To the reader: each result here is what a machine-learned model estimates the named functional would give, not a calculation or measurement. Some random noise has been added.

The entry for one Sn atom in place of a host Si atom at the buried interface of ditantalum boride-covered silicon(110) (remark: an idealized interface) records the ML-DFT (r2SCAN) segregation energy (minimum dopant energy over interface sites minus its energy within the semiconductor) as -0.6 eV.
Evaluating the segregation energy (minimum dopant energy over interface sites minus its energy within the semiconductor) for one Ag atom in an interstitial position located at the silicon(001)/ScCu (relaxed from COD 1523972) boundary (remark: an idealized interface) with ML-DFT (r2SCAN) gives -1.9 eV.
Entry for the cobalt monosilicide/germanium(111) heterointerface hosting a single Co interstitial (remark: an idealized interface): ML-DFT (r2SCAN) energy of segregation (dopant at the optimal interface site minus dopant in the semiconductor) = -2.3 eV.
The segregation energy (minimum dopant energy over interface sites minus its energy within the semiconductor) that ML-DFT (r2SCAN) assigns to the gold/silicon(111) heterointerface hosting a single Be atom replacing Si (remark: an idealized interface) is -2.1 eV.
For a system consisting of chromium(110) on vanadium nitride (110) (rock salt structure) with 1/4 ML of Zr between them (remark: not checked against measurements), the ML-DFT (r2SCAN) work of separation is 2.5 J/m^2.
Method: ML-hybrid DFT (HSE06); property: complex binding energy (> 0 is attractive) for neutral pair from neutral constituents; structure: a vacancy on the Si sublattice complexed with vanadium at the Hf position in zircon-type hafnium silicate; value: about 4.50 eV.
For reference, the ML-DFT (r2SCAN) solute segregation energy (energy with the dopant at its preferred interface site less that with it in the semiconductor) for a single Ru interstitial at the Hf5Sn3/SiGe(110) interface (remark: an idealized interface) is about -4.0 eV.
